{"compound": "Re3PdPt2Sn2Al", "space_group": "I-4m2", "method": "ML-DFT-r2SCAN", "speed of longitudinal sound waves [km/s]": 4.55}
{"compound": "CrMn3Te6", "space_group": "R-3", "method": "ML-DFT-r2SCAN", "stiffness matrix element C44 [GPa]": 21.8}
{"compound": "RuAu4Ti", "space_group": "F-43m", "method": "ML-DFT-r2SCAN", "reflectance at 550 nm [%]": 62.5}
{"compound": "Al8Re5", "space_group": "I-43m", "method": "ML-DFT-r2SCAN", "speed of longitudinal sound waves [km/s]": 5.56}
{"compound": "MoTi3B4", "space_group": "Amm2", "method": "ML-DFT-r2SCAN", "max. atomic-sphere spin moment ms [μ_B]": 0.24}
{"compound": "Y2NbAlSe2O4F2", "space_group": "C2/m", "method": "ML-DFT-r2SCAN", "stiffness matrix element C12 [GPa]": 60}
{"compound": "AlRu4Sc3", "space_group": "I4/mmm", "method": "ML-DFT-r2SCAN", "ρ [g/cm^3]": 7.55}
{"compound": "V2O5", "space_group": "Fdd2", "method": "ML-DFT-r2SCAN", "largest thickness-shear coupling k² [%]": 7.4}
{"compound": "TiGa2ZnO6", "space_group": "I212121", "system": "neutral oxygen monovacancy, O-rich chemical potentials", "method": "ML-DFT-r2SCAN", "formation energy before geometry optimization [eV]": 5.4}
{"compound": "Cu6CeSb2", "space_group": "P4/mmm", "method": "ML-DFT-r2SCAN", "cohesive energy per atom [eV per atom]": 3.82}
{"compound": "Mg8Si2Ta", "space_group": "C2/m", "method": "ML-DFT-r2SCAN", "Fermi-level DOS including spin-orbit effects [per eV per atom]": 0.363}
{"compound": "Ga2SrP2", "space_group": "P21/c", "system": "neutral strontium monovacancy, Sr-rich chemical potentials", "method": "ML-r²SCAN+rVV10", "ΔM_net [μ_B]": 0.00}
{"compound": "KMoP2O8", "space_group": "P312", "method": "ML-r²SCAN+U shifted to the HSE06 gap", "optical anisotropy Δn (589 nm)": 0.095}
{"compound": "VTlCs2BrCl5", "space_group": "I4/mmm", "method": "ML-r²SCAN+rVV10", "largest atom-resolved magnetic moment [μ_B]": 1.79}
{"compound": "Zn5AuPd4", "space_group": "P4/mmm", "method": "ML-DFT-r2SCAN", "reflectance at 633 nm [%]": 71.9}
{"compound": "PdCrS", "space_group": "P63mc", "method": "ML-r²SCAN+rVV10", "specific heat cv at 298 K [J g⁻¹ K⁻¹]": 0.359}
{"compound": "GaAg2Cu2", "space_group": "C2/c", "method": "ML-DFT-r2SCAN", "ε″ (interband, 1 eV)": 36.8}
{"compound": "Pb3Ag14K2O14", "space_group": "P21/m", "method": "ML-DFT-r2SCAN", "mh* (DOS) [m₀]": 3.72}
{"compound": "Cu6Ga30Zr3Mg7Ca4", "space_group": "Fm-3m", "method": "ML-DFT-r2SCAN", "ε″ (interband, 2 eV)": 33.6}
{"compound": "Ba2Sr4Zn3Te9", "space_group": "Cmmm", "method": "ML-r²SCAN+rVV10 and r²SCAN", "Fröhlich polaron constant α of conduction electrons": 1.48}
{"compound": "V2Ca4O9", "space_group": "Cc", "method": "ML-r²SCAN+U", "ρ [g/cm^3]": 3.31}
{"compound": "AlMn7Zr8Si4", "space_group": "P3m1", "method": "ML-DFT-r2SCAN", "cohesive energy per atom [eV per atom]": 5.05}
{"compound": "In5La3", "space_group": "Cmcm", "method": "ML-DFT-r2SCAN", "mean ε2 over 800–2500 nm (interband only, no Drude term)": 35.5}
{"compound": "InHo3N", "space_group": "Pm-3m", "method": "ML-r²SCAN+rVV10", "volume per atom [Å^3/atom]": 21.6}
{"compound": "Re (0001) on a rock salt-type KCl (110) substrate", "method": "ML-r²SCAN+rVV10", "interlayer distance at the interface [Å]": 2.68}
{"compound": "Pd4S (001) on top of TaBO4 (110)", "method": "ML-r²SCAN+rVV10", "closest atomic contact across the interface [Å]": 2.11}
{"compound": "Nb3Sb", "space_group": "Pm-3n", "method": "ML-DFT-r2SCAN", "DOS at the Fermi level [per eV per atom]": 0.314}
{"compound": "Al2Y3LaK4S11", "space_group": "P3", "method": "ML-r²SCAN+rVV10 shifted to the HSE06 gap", "Abbe no.": 17.4}
{"compound": "BeCaSe2", "space_group": "P-4m2", "method": "ML-DFT-r2SCAN", "highest shear-mode piezoelectric charge coefficient [pC/N]": 24.8}
{"compound": "C10H10B4PtP4", "space_group": "P-1", "method": "ML-DFT-HSE06", "predicted Eg^SOC [eV]": 1.90}
{"compound": "Ca6Sc6In4Sb3As7Ir3", "space_group": "Pm", "method": "ML-r²SCAN+rVV10", "lowest plasmon frequency [eV]": 15.0}
{"compound": "TaTi5Si4", "space_group": "P4/m", "method": "ML-DFT-r2SCAN", "mean ε2 over 800–2500 nm (interband only, no Drude term)": 30.9}